About these data: all values are estimated by a machine-learned model of the named method and are neither calculated nor measured. Some random noise has been added.

Next is the Zn-Sc pair (Zn_i–Sc_i) in zinc-blende Si0.5Ge0.5 (modeled as an ordered alloy), where ML-estimated HSE06 hybrid DFT puts the pair binding energy (neutral pair from neutral constituents, energy released on pairing) at about 0.9 eV.
The table lists the ML-estimated HSE06 hybrid DFT pairing energy (energy cost of separating the pair) for neutral defects for the complex formed by a Ru interstitial and substitutional Fe (Ru_i–Fe_Ge) in Ge as 2.1 eV.
According to ML-estimated r2SCAN meta-GGA, the relaxed film-substrate work of separation for TiN(001)/TiSi-terminated Ti5Si3(0001) (Mn5Si3 structure) with 3.5e14 fluorine atoms per square centimetre between film and substrate (remark: not checked against measurements) equals 0.5 J/m2.
Based on ML-estimated HSE06 hybrid DFT, the E_bind for neutral defects (energy cost of separating the pair) for vanadium on Ge's site next to interstitial Fe in zinc-blende SiGe (F-43m, an ordered alloy) is estimated at 1.48 eV.
ML-estimated r2SCAN meta-GGA puts the relaxed adhesion energy (work per area to split the interface, minimized over which surface keeps the impurity) for AgMg(110) deposited over sulfur at a coverage of 1/2 ML on N-terminated Ta2N(11-21) (ε-Fe2N structure) (remark: not checked against measurements) at 1.27 J/m2.
